Learned estimates of DFT results (not first-principles results).

According to ML-r2SCAN with HSE06 band edges, a Fe-on-Si substitution (Fe$_{Si}$) in SiS$_2$ (P2$_1$/c) (in the growth regime where the defect forms most readily) (remark: further charges may be stable) has an energy of defect formation with the Fermi level at the gap centre of 0.90 eV.